compound & symmetry & case & method & remark & result \\
\hline
WB on AlGaN2(000-1) & - & - & ML-r2SCAN with HSE06 band edges & this method failed a lab check & electron barrier 1.27 eV \\
CdIn2SiN4 & I-42m & (110) surface & ML-r²SCAN & - & ionization potential 5.35 eV \\
amorphous La92Zr8 oxynitride with 18% N & - & - & ML-r²SCAN & a learned potential made the glass & static dielectric constant 27.5 \\
sodium disilicate (Na$_{2}$Si$_{2}$O$_{5}$) & C2 & - & ML-r²SCAN & - & hole mass 9.1 m_e \\
cubic IrAs$_{3}$(100) with a hexagonal Re(10$\bar{1}$0) overlayer & - & - & ML-r2SCAN+rVV10 with HSE06 band edges & this method failed a lab check & electron barrier 1.03 eV \\
a-Sn$_{7}$Te$_{44}$Se$_{49}$ (at.%) & - & - & ML-r2SCAN+rVV10 & a learned potential made the glass & Young's modulus 17.1 GPa \\
a-TiO$_{2}$–ZrO$_{2}$ (57 mol% TiO$_{2}$, 43 mol% ZrO$_{2}$) & - & - & ML-r2SCAN+rVV10 & a learned potential made the glass & density 4.66 g/cm³ \\
Ni$_{2}$In/AlP(001) stack & - & - & ML-r2SCAN with HSE06 band edges & this method failed a lab check & electron barrier 0.77 eV \\
bromine (Br) & Cmce & - & ML-r2SCAN+rVV10 & - & formation energy -0.05 eV per atom \\
Ca$_{2}$Si$_{5}$Ge$_{3}$ & Ibam & - & ML-r²SCAN & - & formation energy -0.17 eV per atom \\
YSbO$_{3}$ & Ibca & - & ML-r2SCAN+U & - & shear modulus 41.7 GPa \\
KCdAlTe$_{3}$ & C2/c & substitutional Si impurity at the Al site ($\mathrm{Si_{Al}}$) & ML-HSE & further charges may be stable & transition level above valence band (+1/0) 1.40 eV \\
(10$\bar{1}$1) Hf$_{5}$Sn$_{2}$C$_{3}$ surface & R$\bar{3}$m & - & ML-r²SCAN & - & work function 3.77 eV \\
CaRuBe$_{2}$ & Pnma & - & ML-r²SCAN & - & estimated band gap 0.00 eV \\
InAs/GaAs0.3125Sb0.6875 on GaSb(110) & - & - & ML-HSE06 + spin-orbit coupling & this method failed a lab check & hole barrier from the first layer into the second -0.51 eV \\
Mo$_{2}$CrB$_{2}$ & Immm & - & ML-r²SCAN & - & plasma frequency 4.39 eV \\